Estimated by a model fitted to DFT

1. tetragonal Ti5Se4(110) on a fcc Cu(110) substrate: ML-estimated r2SCAN+rVV10 separation work 1.66 J/m^2
2. tetragonal CoPt(001) on a trigonal Ag2BaS2(10-11) substrate: ML-estimated r2SCAN+rVV10 (remark: this method failed a lab check: work of separation) separation work 1.78 J/m^2
3. monoclinic Co2Al9(001) on a hexagonal WC(10-10) substrate: ML-estimated r2SCAN+rVV10 separation work 4.02 J/m^2
4. Fm-3m Pt(111) on Fm-3m LaBi(100): ML-estimated r2SCAN+rVV10 separation work 2.63 J/m^2